Learned estimates of DFT results for known or invented materials (not calculations).

ML-r2SCAN run on TiMo2AlC2 MAX phase finished: Im ε_inter at ħω = 1.5 eV = 22